formula	space group	functional	Young's modulus [GPa]
Sb7IrMo6O30	R-3	ML-r2SCAN+U	67
GaAlZnSeS3	P1	ML-r²SCAN	75